These calculated values have been blurred a little, so none is exact.

Note on substitutional Be on the Al or Ga site at the Al0.25Ga0.75N/GaN(0001) heterointerface (2.85 x 10^14 cm^-2): interface segregation energy with respect to a bulk-like site in GaN with approximate r²SCAN is 0.0 eV.
The short answer is that the approximate r²SCAN interface segregation energy with respect to a bulk-like site in AlAs for the hydrogen interstitial at the interface between AlAs and the GaAs(001) substrate (1.56 x 10^14 cm^-2) (remark: a nearly equal site gives another shift) is about 0.0 eV.
The approximate r²SCAN result for the (0/-) thermodynamic transition level above the valence band edge of the S_C–Be_C center in cubic diamond (carbon) is 4.27 eV.
[approximate r2SCAN+rVV10 with HSE06 band edges] The conduction-band edge of CoF2 above that of YFeO3 for P42/mnm CoF2(100) on Pnma YFeO3(001) is 1.50 eV.
With approximate HSE, the metastable (0/-) thermodynamic transition level below the conduction band edge for the Mg_Ti–La_Sr center in tetragonal strontium titanium trioxide (remark: sensitive to the host's soft mode; the perfect host can distort, which the reference lacks) is 2.9 eV.
Our approximate HSE estimate of the metastable (4+/3+) thermodynamic transition level below the conduction band edge for a vacancy of O next to a vacancy of O in rutile SnO2 (P42/mnm) (remark: v_O–v_O(+4) may not be converged) is about 0.99 eV.
Density functional theory with approximate HSE puts the E_bind (positive means attraction) for EF at the CBM for the S_O–Nb_Hf center in monoclinic hafnium(IV) oxide (P21/c, #14) (remark: some electrons of Nb_Hf–S_O(-2) may be the host's own; a level of Nb_Hf–S_O may be missing) at 0.91 eV.
The approximate r2SCAN+rVV10 with HSE06 band edges prediction for the valence-band edge of La2SiO5 above that of PtO2 of orthorhombic PtO2 (110) with a X1-La2SiO5 (010) overlayer is about -0.37 eV.
